compound	space group	functional	bulk modulus [GPa]
Ba2Mo8Al2Bi2O3	I4/mmm	ML-r2SCAN	88
Ta6OSi2	P312	ML-PBEsol	236
Ga8V11	Pnma, No. 62	ML-r2SCAN	128
Li2In3Si2As	Imm2	ML-PBEsol	53
Sr3La	P6_3/mmc, No. 194	ML-r2SCAN	13.8
Sc2IrIn	Fm-3m	ML-r2SCAN	119
Ru5MnSi4	P4/mmm, No. 123	ML-r2SCAN	258
Ir3Ni13	Amm2	ML-r2SCAN	238